# Neural-network predictions for known or invented materials (not calculations)

[ML-r2SCAN] α-Ti3SiC2(10-11) slab: surface energy = 2.4 J/m²
[ML-r2SCAN] amorphous SiO2–HfO2 dielectric stack incorporating a layer of Ba–Gd–O with cation fractions of 50% Ba and 50% Gd (remark: a learned potential made the glass; this method failed a lab check; the HfO2 is largely crystalline): threshold shift = -0.97 V
[ML-r2SCAN] V3Fe8Al [P3m1], (10-10) surface: surface energy = 2.4 J/m²
[ML-r2SCAN+rVV10 with HSE06 band edges] Bi3O2S3 [I4/mmm], F on O's site, in the growth that favours it most (remark: further charges may be stable): formation energy with Fermi level in mid gap = 0.0 eV
[ML-HSE06 with spin–orbit coupling] InAlN (In fraction 0.125)–CdZnO (Cd fraction 0.25) heterointerface, pseudomorphic on GaN(0001) (remark: this method failed a lab check): hole barrier from the first layer into the second = -0.6 eV
[ML-HSE06] orthorhombic Si18H26Y4O10S2 [Pnnn, orthorhombic]: estimated band gap = 2.8 eV
[ML-r2SCAN+rVV10 with HSE06 band edges] Ga (010)/scheelite-structured CaMoO4 (001): electron barrier = 0.5 eV
[ML-r2SCAN] RhGe contact to N-terminated diamond (111): interface energy = 4.8 J/m²
[ML-r2SCAN] triclinic BaCa2ZnF8 [P-1, triclinic]: estimated band gap = 6.1 eV
[ML-r2SCAN on a learned potential's paths] orthorhombic In9Ga2Cu6Pt3 [Pmm2, orthorhombic], Cu hopping between interstitial positions, path: the easiest: migration barrier = 0.5 eV
[ML-HSE06 with spin–orbit coupling] In0.75Al0.25P0.9375Sb0.0625–ZnSeTe (Te fraction 0.375) heterointerface, pseudomorphic on InP(001) (remark: this method failed a lab check): electron barrier from the first layer into the second = 0.2 eV
[ML-r2SCAN] W3Fe13 [Amm2]: formation energy = 0.1 eV per atom